Estimated by a model fitted to DFT

When a film of Ag3AsS3 (11-20) (R3c) on AlSb (100) (F-43m) is calculated with estimated r2SCAN+rVV10, the ideal work of separation (W_sep) is 1.27 J/m^2.